Surrogate-model predictions.

compound	theory	contact potential [eV]
cubic MgPd (110) with a fcc Pt (111) overlayer	ML-r2SCAN+rVV10	1.62